V₃Y₅S [P6₃/mcm] by ML-r2SCAN → transport spin polarisation -9 %
Co₅Y₂B₄ [Fmmm] by ML-r2SCAN → transport spin polarisation 17 %
AlZn₂Pt₂AgV₃ [Amm2] by ML-r2SCAN → transport spin polarisation -1 %
IrY₃Eu [Pm3̄m] by ML-r2SCAN → transport spin polarisation -18 %
CdIrCl6 [C2] by ML-r²SCAN+rVV10 → transport spin polarisation -98 %
V₂CrSr₃O₉ [P3̄m1] by ML-r²SCAN+U → transport spin polarisation -100 %
Ca4Ir [Fdd2] by ML-r2SCAN → transport spin polarisation -4 %
AgCuSr₁₆Ge₄ [C2/m] by ML-r2SCAN → transport spin polarisation 8 %
Sn₄PtNi [C2/m] by ML-r2SCAN → transport spin polarisation 20 %
Cr₈TaZr₃ [R3m] by ML-r2SCAN → transport spin polarisation -5 %
Nb4Ni15Ge [P4/mmm] by ML-r2SCAN → transport spin polarisation 20 %
Ba12Al2Cr15Au7 [I-42m] by ML-r2SCAN → transport spin polarisation 3 %
AlBe₂Ru₂ [Immm] by ML-r2SCAN → transport spin polarisation 0 %
Zn₆AlCr [P6̄m2] by ML-r2SCAN → transport spin polarisation 5 %
IrPa₂Ba₇F₁₂ [Ibca] by ML-r²SCAN+U → transport spin polarisation 36 %
Cr2TaF6 [P-31m] by ML-r²SCAN+U → transport spin polarisation 97 %